| Formula | Symmetry | System | Method | VBM depth below vacuum [eV] |
|---|---|---|---|---|
| CsAs<sub>5</sub> | Pmc2<sub>1</sub> | (010)-oriented surface | ML-r²SCAN+rVV10 | 2.9 |
| Tl<sub>2</sub>Mg<sub>5</sub>S<sub>8</sub> | I-4m2 | (118)-oriented surface | ML-r²SCAN+rVV10 | 6.1 |
| K2CoAs | Cmcm | (100) surface | ML-r²SCAN+rVV10 | 1.5 |
| KTlMg<sub>2</sub>S<sub>4</sub> | I222 | (001)-oriented surface | ML-r2SCAN meta-GGA | 5.0 |
| Cs<sub>4</sub>HfO<sub>4</sub> | P-1 | (101)-oriented surface | ML-r2SCAN meta-GGA | 2.8 |
| CaBeO<sub>2</sub> | Pnma | (101)-oriented surface | ML-r2SCAN meta-GGA | 4.8 |
| Ca<sub>3</sub>Ta<sub>2</sub>Nb<sub>4</sub>AlO<sub>18</sub>F<sub>3</sub> | I4/mcm | (112)-oriented surface | ML-r2SCAN meta-GGA | 7.0 |
| Cd<sub>2</sub>CaTe<sub>3</sub> | Cmc2<sub>1</sub> | (110)-oriented surface | ML-r2SCAN meta-GGA | 5.8 |